Output of a DFT surrogate for real and hypothetical materials (not first-principles results)

We ran ML-r2SCAN+U and HSE06 on Ba1 Mn1 O8 Se2 (#148) and found that its high-frequency dielectric constant is 3.03.

When a-B₂Ca₂O₅ on a WSe₂ monolayer substrate is calculated with ML-r2SCAN with hybrid band edges (remark: a learned potential made the glass; this method failed a lab check), the electron barrier height is 2.82 eV.

We ran ML-r2SCAN on the (100) surface plane of Pd2 Ru1 (#136) and found that its γ_surf is 1.94 J/m^2.

We ran ML-r2SCAN on the a-HfSiO₄–Zr₃Zn interface (remark: a learned potential made the glass; this method failed a lab check) and found that its effective metal work function is 3.92 eV.

When Mg3 S1 Se2 (#9) is calculated with ML-r2SCAN, the directionally averaged lattice thermal conductivity κ_l at 300 K for a monoisotopic composition (Peierls–Boltzmann equation, r2SCAN) is 13.5 W/(m K).

When Ag1 O2 Sc1 (#166) is calculated with ML-r2SCAN+rVV10, the bulk elastic modulus is 143 GPa.

We ran ML-r2SCAN+rVV10 on C₁₀H₁₄DyN₃O₁₀ (#221) (remark: 4f levels left out) and found that its predicted energy gap is 4.14 eV.

When melt-quenched amorphous 41.8Al₂O₃-48.2ZrO₂-9.9HfO₂ (mol%) is calculated with ML-r2SCAN+rVV10 (remark: a learned potential made the glass), the gravimetric density is 4.64 g/cm³.

When Bi2 Ca2 O2 Te3 (#12) is calculated with ML-r2SCAN, the valence-band hole effective mass is 0.272 m_0.

We ran ML-r2SCAN+rVV10 on the (001) surface plane of Ga2 O1 Sr8 (#12) and found that its γ_surf is 0.48 J/m^2.

We ran ML-r2SCAN+U on Cr1 Hf1 O6 V1 (#102) and found that its shear modulus is 99 GPa.

When Rb migration by the vacancy mechanism in Rb2MnVS4 (Fddd) (charge: 1, path: the easiest) is calculated with ML-HSE06 on a learned potential's paths, the E_m is 0.45 eV.

We ran ML-HSE06 with spin–orbit coupling on the junction between MgS and InAlP (In content 50%) on a (110) InP substrate (remark: this method failed a lab check) and found that its valence band offset (MgS relative to In₀.₅Al₀.₅P) is -1.81 eV.

We ran ML-r2SCAN+D3 on melt-quenched amorphous Ga₃₇Si₁₄Se₄₉ (remark: a learned potential made the glass) and found that its ΔE_f is -0.45 eV/atom.

We ran ML-r2SCAN on Ba1 Ca1 Mo1 O6 Sr1 (#2) and found that its average electron effective mass is 1.08 m_0.

We ran ML-r2SCAN+rVV10 on the orthorhombic Ti₂Se(010)/cubic Cu(110) interface, fit 2 (remark: this method failed a lab check) and found that its W_sep is 2.86 J/m^2.

When the (130) surface of LiCrTcO7 (Cmc21) is calculated with ML-r2SCAN+U+rVV10, the γ_surf is 0.28 J/m^2.

We ran ML-r2SCAN on the (001) surface plane of Fe1 Pd1 Zr2 (#123) and found that its γ_surf is 1.69 J/m^2.

When C2/m Ni3Sn4(001) on P21/c SrNb2O6(101) is calculated with ML-r2SCAN+rVV10 with HSE06 band edges (remark: this method failed a lab check), the Schottky barrier height for electrons is 0.46 eV.

When the (010) surface plane of Hg1 Rb1 Te1 (#63) (from the bulk band edges) is calculated with ML-r2SCAN+rVV10, the valence band maximum below the vacuum level is 3.56 eV.

We ran ML-r2SCAN+rVV10 on the monoclinic TaAs₂(101̄)/4H SiC(0001)A interface (remark: this method failed a lab check) and found that its W_sep is 2.56 J/m^2.

We ran ML-r2SCAN on Ga31 Ho1 O48 (#1) and found that its r2SCAN electronic dielectric constant is 3.95.

We ran ML-r2SCAN+rVV10 with HSE06 band edges on S on Cd's site in CaMg4Cd2Ag2Hg2S10 (P-1) (in the growth that favours it most) (remark: further charges may be stable) and found that its formation energy with the Fermi level at midgap is 1.74 eV.

When melt-quenched amorphous 70.9Ga₂O₃-29.1TiO₂ (mol%) is calculated with ML-r2SCAN with HSE06's shift (remark: a learned potential made the glass; this method failed a lab check), the predicted Tauc-plot optical bandgap is 4.07 eV.

We ran ML-r2SCAN+rVV10 with HSE06 band edges on GeS monolayer/AuIn₂(111) (remark: this method failed a lab check) and found that its Schottky barrier height for electrons is 0.87 eV.

We ran ML-r2SCAN on N2 S2 Y2 Zr1 (#26) (remark: without LO-TO splitting) and found that its highest phonon wavenumber at q = 0 (without LO–TO splitting) is 631 cm-1.

When O8 Sn1 Sr1 V2 (#12) is calculated with ML-r2SCAN, the ε(0) is 9.9.

We ran ML-r2SCAN on the (110) surface plane of Ag3 Nb1 S4 (#215) and found that its γ_surf is 0.45 J/m^2.

When H at an interstitial site in scandium tellurate (#142) is calculated with ML-DD-RSH-CAM (remark: further charges may be stable), the trap level E_t − E_v (0/-1) is 4.90 eV.

We ran ML-r2SCAN+rVV10 on SrMgZnSb2 (C2/c) and found that its valence-band hole effective mass is 0.34 m_0.

When Be1 Cu1 La1 P2 (#156) is calculated with ML-r2SCAN, the average electron effective mass is 0.44 m_0.

We ran ML-r2SCAN on a neutral Zr vacancy defect in C2 Si1 Zr3 (#194) (Zr-rich growth conditions) and found that its defect formation enthalpy ΔH_f is 5.29 eV.